Rough figures, taken from calculations and perturbed at random

approximate HSE06 predicts that the Si_C-V_C pair [-2] in C [Fd-3m] (diamond-cubic) has a migration energy (in all three dimensions) of 7.68 eV. approximate r2SCAN predicts that the interstitial N atom, q = 0 in WSe2 (bulk 2H, unpaired electrons: 1) has a migration barrier (within the (0 0 1) plane) of 1.94 eV. approximate r2SCAN predicts that Na migration by the interstitial mechanism in SrTiO3 [I4/mcm] (tetragonal, charge +1) has a migration barrier (in all three dimensions) of 1.21 eV. approximate r2SCAN predicts that interstitially diffusing S in charge state -2 in bixbyite Sc2O3 (remark: In r2SCAN a form with the displaced host atom further from the guest, or the host further rearranged, lies up to 1.1 eV below the lowest compact form) has a hopping barrier for long-range diffusion (in all three dimensions) of 1.78 eV. approximate HSE06 gives P_As bound to a nearest-neighbour As vacancy in charge state +1 in InGaAs2 (ordered zinc-blende) a long-range migration barrier (within the (0 0 1) plane) of 1.87 eV. approximate r2SCAN gives Cr_int^+1 in zinc-blende AlAs (unpaired electrons: 5) an energy barrier for diffusion (excluding formation) (in all three dimensions) of 1.2 eV. approximate r2SCAN gives F migration by the vacancy mechanism in Y2O3 [Ia-3] (bixbyite, on O's site, paired with a vacancy of O, charge +3) (remark: The guest and the vacancy have formal charges of one sign, so they may repel, and be kept together only by the definition) an activation energy for migration (in all three dimensions) of 1.4 eV. approximate HSE06 gives B interstitial in charge state +3 in β-Ga2O3 a migration barrier (along [0 1 0]) of 1.06 eV. approximate HSE06 gives Au(i) in charge state -1 in hexagonal La2O3 (remark: In r2SCAN a form with the displaced host atom further from the guest, or the host further rearranged, lies up to 0.2 eV below the lowest compact form) a rate-limiting migration barrier (within the (0 0 1) plane) of 0.42 eV. approximate r2SCAN gives interstitially diffusing S with charge +2 in MgO (rock-salt) a diffusion barrier (within the (1 1 1) plane) of 0.07 eV. approximate r2SCAN predicts that Na(i) in the +1 charge state in garnet Y3Al5O12 has a long-range migration barrier (along [1 -1 1]) of 0.24 eV. approximate HSE06 predicts that the +4 state of interstitial Ge in GaN (wurtzite) (remark: In r2SCAN a form with the displaced host atom further from the guest, or the host further rearranged, lies up to 0.5 eV below the lowest compact form) has a migration barrier (within the (0 0 1) plane) of 1.34 eV.